# Neural-network predictions for real and hypothetical materials (not first-principles results)

With ML-r²SCAN, we obtain for the a-SiO2/germanium oxide/a-HfO2 heterostructure with an interlayer cation sheet density of 3.6×10¹⁴ cm⁻² (remark: a learned potential made the glass; this method failed a lab check; the HfO2 is largely crystalline) a Vth change of -0.060 V.

With ML-r²SCAN, we obtain for the a-SiO2/uranium oxide/a-HfO2 heterostructure with an interlayer cation sheet density of 3.6×10¹⁴ cm⁻² (remark: a learned potential made the glass; this method failed a lab check; the HfO2 is largely crystalline) a Vth change of -0.257 V.

Calculations on amorphous SiO2/HfO2 with an oxide layer of 75% Ti and 25% In with ML-r²SCAN (remark: a learned potential made the glass; this method failed a lab check; the HfO2 is largely crystalline) yield a Vth change of -0.088 V.

Calculations on amorphous SiO2/HfO2 with an oxide layer of 50% Li and 50% Mg with ML-r²SCAN (remark: a learned potential made the glass; this method failed a lab check; the HfO2 is largely crystalline) yield a Vth change of -0.658 V.

With ML-r²SCAN, we obtain for an amorphous SiO2–HfO2 dielectric stack incorporating a layer of Gd–Sm–O with cation fractions of 50% Gd and 50% Sm (remark: a learned potential made the glass; this method failed a lab check; the HfO2 is largely crystalline) a Vth change of -0.475 V.

With ML-r²SCAN, we obtain for an amorphous SiO2–HfO2 dielectric stack incorporating a layer of Be–Pr–O with cation fractions of 50% Be and 50% Pr (remark: a learned potential made the glass; this method failed a lab check; the HfO2 is largely crystalline) a Vth change of -0.331 V.

Calculations on a stack with a mixed oxide of beryllium (50%) and lanthanum (50%) between amorphous SiO2 and amorphous HfO2 at a coverage of 3.6×10¹⁴ cations/cm² with ML-r²SCAN (remark: a learned potential made the glass; this method failed a lab check; the HfO2 is largely crystalline) yield a Vth change of -0.354 V.

Calculations on an amorphous SiO2–HfO2 dielectric stack incorporating a layer of Po–Gd–O with cation fractions of 75% Po and 25% Gd with ML-r²SCAN (remark: a learned potential made the glass; this method failed a lab check; the HfO2 is largely crystalline) yield a Vth change of -0.795 V.

Calculations on an amorphous SiO2–HfO2 dielectric stack incorporating a layer of Mg–P–O with cation fractions of 75% Mg and 25% P with ML-r²SCAN (remark: a learned potential made the glass; this method failed a lab check; the HfO2 is largely crystalline) yield a Vth change of -0.314 V.

With ML-r²SCAN, we obtain for an amorphous SiO2–HfO2 dielectric stack incorporating a layer of Ge–Ra–O with cation fractions of 50% Ge and 50% Ra (remark: a learned potential made the glass; this method failed a lab check; the HfO2 is largely crystalline) a Vth change of -0.783 V.

Calculations on amorphous SiO2/HfO2 with an oxide layer of 50% Ba and 50% Ho with ML-r²SCAN (remark: a learned potential made the glass; this method failed a lab check; the HfO2 is largely crystalline) yield a Vth change of -0.921 V.

Calculations on an amorphous SiO2–HfO2 dielectric stack incorporating a layer of Ti–W–O with cation fractions of 75% Ti and 25% W with ML-r²SCAN (remark: a learned potential made the glass; this method failed a lab check; the HfO2 is largely crystalline) yield a Vth change of -0.150 V.